Learned estimates of DFT results

With ML-r2SCAN with HSE06 band edges, we obtain for ZrOs2 on Ge(001) (remark: this method failed a lab check) an electron barrier height of 0.42 eV.

Calculations on AlP(001) with a Ca5Ge3 overlayer with ML-r2SCAN with HSE06 band edges (remark: this method failed a lab check) yield an electron barrier height of 0.53 eV.

Calculations on Ti3AlC2 on CdS(000-1) with ML-r2SCAN with HSE06 band edges (remark: this method failed a lab check) yield an electron barrier height of 0.16 eV.

With ML-r2SCAN with HSE06 band edges, we obtain for ZnSe(001) with a TaRh3 overlayer (remark: this method failed a lab check) an electron barrier height of 1.27 eV.

With ML-r2SCAN with HSE06 band edges, we obtain for ZrGe on α-Ga2O3(0001) (remark: this method failed a lab check) an electron barrier height of 0.24 eV.

Calculations on AlP(001) with an Y5Sn3 overlayer with ML-r2SCAN with HSE06 band edges (remark: this method failed a lab check) yield an electron barrier height of 0.30 eV.

Calculations on Na on AlN(0001) with ML-r2SCAN with HSE06 band edges (remark: this method failed a lab check) yield an electron barrier height of 1.66 eV.

Calculations on c-BN(110) with a BeAu overlayer with ML-r2SCAN with HSE06 band edges (remark: this method failed a lab check) yield an electron barrier height of 2.68 eV.

Calculations on 4H-SiC(000-1) with a Sn overlayer with ML-r2SCAN with HSE06 band edges (remark: this method failed a lab check) yield an electron barrier height of 2.37 eV.

Calculations on Ge(001) with a ScAg4 overlayer with ML-r2SCAN with HSE06 band edges (remark: this method failed a lab check) yield an electron barrier height of 0.28 eV.

Calculations on diamond(001) with an YSb overlayer with ML-r2SCAN with HSE06 band edges (remark: this method failed a lab check) yield an electron barrier height of 4.37 eV.

Calculations on ZnO(000-1) with a PdGe overlayer with ML-r2SCAN with HSE06 band edges (remark: this method failed a lab check) yield an electron barrier height of 0.24 eV.

With ML-r2SCAN with HSE06 band edges, we obtain for AlN(10-10) with a Ta2B overlayer (remark: this method failed a lab check) an electron barrier height of 2.47 eV.

With ML-r2SCAN with HSE06 band edges, we obtain for CdSe(0001) with a V3Ir overlayer (remark: this method failed a lab check) an electron barrier height of -0.45 eV.

Calculations on InGaP2(001) with a TiNi2Ga overlayer with ML-r2SCAN with HSE06 band edges (remark: this method failed a lab check) yield an electron barrier height of 0.66 eV.

Calculations on AlN(000-1) with an ErAs overlayer with ML-r2SCAN with HSE06 band edges (remark: this method failed a lab check; 4f levels left out) yield an electron barrier height of 2.66 eV.

Calculations on Hf5Ge3 on α-Ga2O3(0001) with ML-r2SCAN with HSE06 band edges (remark: this method failed a lab check) yield an electron barrier height of 0.05 eV.

Calculations on Si(001) with a ZrNi overlayer, with interfacial O with ML-r2SCAN with HSE06 band edges (remark: this method failed a lab check) yield an electron barrier height of 0.35 eV.

With ML-r2SCAN with HSE06 band edges, we obtain for GaAs(110) with a TiAl2 overlayer (remark: this method failed a lab check) an electron barrier height of 0.40 eV.

With ML-r2SCAN with HSE06 band edges, we obtain for GaN(000-1) with a TiAl2 overlayer (remark: this method failed a lab check) an electron barrier height of 0.52 eV.

With ML-r2SCAN with HSE06 band edges, we obtain for Pt5Ga3 on ZnSe(110) (remark: this method failed a lab check) an electron barrier height of 1.03 eV.

Calculations on N-terminated diamond(111) with a Zr overlayer with ML-r2SCAN with HSE06 band edges (remark: this method failed a lab check) yield an electron barrier height of 3.46 eV.

With ML-r2SCAN with HSE06 band edges, we obtain for MgIn on Si(001) (remark: this method failed a lab check) an electron barrier height of 0.39 eV.

Calculations on AlGaN2(0001) with a TiSi2 overlayer with ML-r2SCAN with HSE06 band edges (remark: this method failed a lab check) yield an electron barrier height of 1.37 eV.